{"compound": "a-Se45In35Te20", "method": "ML-r²SCAN with HSE06's shift", "remark": "a learned potential made the glass; this method failed a lab check", "predicted Tauc gap [eV]": 1.06}
{"compound": "Rb4Pb3GeI12", "space_group": "R-3m", "system": "(01-12) surface", "method": "ML-r²SCAN+rVV10", "IP [eV]": 5.73}
{"compound": "Sc2V3Co6As2Pt", "space_group": "P422", "method": "ML-r2SCAN meta-GGA", "modulus of rigidity [GPa]": 86}
{"compound": "Cr4GaCuSi4Se4", "space_group": "Pm", "system": "Cu and Ga on each other's sites, charge: 0", "method": "ML-r2SCAN meta-GGA", "ΔE for site exchange of a nearby atom pair [eV]": 0.39}
{"compound": "CrYLa2Se6", "space_group": "P21/c", "method": "ML-r2SCAN meta-GGA", "electron effective mass [mₑ]": 0.98}
{"compound": "Cu2TiMg", "space_group": "Fm-3m", "method": "ML-r2SCAN meta-GGA", "predicted band-gap energy [eV]": 0.00}
{"compound": "β-Al1.5Y0.5O3/β-Al0.5Ga1.5O3 heterojunction, coherently strained to (001)-oriented β-Al0.5Ga1.5O3", "method": "an ML model of a dielectric-dependent hybrid + SOC", "remark": "this method failed a lab check", "conduction band discontinuity ΔE_c (positive if higher in β-Al0.5Ga1.5O3) [eV]": -1.40}
{"compound": "AgTiF5", "space_group": "P-1", "method": "ML-r2SCAN meta-GGA", "remark": "without LO-TO splitting", "highest Γ-point phonon frequency [cm^-1]": 652}
{"compound": "ordered Ba0.5Ca1.5LuTeO6", "space_group": "Pmn21", "method": "ML-r2SCAN meta-GGA", "modulus of rigidity [GPa]": 70}
{"compound": "Fm-3m NdSe(100) on a P6/mmm NbB2(11-20) substrate, fit 3", "method": "ML-r²SCAN+rVV10", "remark": "this method failed a lab check", "work of separation per unit area [J m⁻²]": 2.18}
{"compound": "Fm-3m Li2O(111)/Fm-3m PbS(100) heterointerface", "method": "ML-r²SCAN+rVV10 with HSE06 band edges", "valence band discontinuity ΔE_v (positive if higher in Li2O) [eV]": -1.44}
{"compound": "I41/amd TiO2(112)/Pm-3m PbTiO3(110) heterointerface", "method": "ML-r²SCAN+rVV10 with HSE06 band edges", "valence band discontinuity ΔE_v (positive if higher in TiO2) [eV]": -0.89}
{"compound": "C16H18Cl4O2", "space_group": "Cc", "method": "ML-r²SCAN+rVV10", "m_h* [mₑ]": 9.4}
{"compound": "La/amorphous Al2O3 stack", "method": "ML-r2SCAN meta-GGA", "remark": "a learned potential made the glass; this method failed a lab check", "effective work function of the metal on the dielectric [eV]": 3.46}
{"compound": "Rh3Se8", "space_group": "R-3", "system": "(02-21) surface plane", "method": "ML-r2SCAN meta-GGA", "H adsorption energy (r2SCAN) [eV]": -0.47}
{"compound": "InHf3Y2BSb2N", "space_group": "I4/mmm", "method": "ML-r²SCAN+rVV10", "free-carrier plasma frequency [eV]": 2.84}